crystal	symmetry	system	method	remark	trap level Et − Ev (0/-) [eV]
Ca2PdO4	Pbam	Cl on O's site	ML-r2SCAN with HSE06 band edges	further charges may be stable	2.1
Li4HgP2	Cc	Gd on Li's site	ML-r2SCAN+rVV10 with HSE06 band edges	further charges may be stable; 4f levels left out	1.5